Approximate values from a learned model for known or invented materials

[ML-r²SCAN+rVV10] C2H2F3NO [P212121]: estimated E_gap = 5.57 eV
[ML-r2SCAN meta-GGA] BiHo4In2Te11 [C2/m, monoclinic] (remark: 4f levels left out): estimated E_gap = 0.00 eV
[ML-r2SCAN meta-GGA] C2SeV4Zn [P-6m2, hexagonal]: estimated E_gap = 0.00 eV
[ML-r2SCAN meta-GGA] AgPdTiZr [P4mm, tetragonal]: estimated E_gap = 0.00 eV
[ML-r²SCAN+U] Ba8CoNb6O24 [P-3m1, trigonal]: estimated E_gap = 2.62 eV
[ML-r2SCAN meta-GGA] SrCa2MgRh [P4/mmm]: estimated E_gap = 0.00 eV
[ML-DFT (PBEsol)] NiTi5Zn3 [P63/mcm, hexagonal]: estimated E_gap = 0.00 eV
[ML-r²SCAN+rVV10] BiH2IO6 [P21/c, monoclinic]: estimated E_gap = 3.14 eV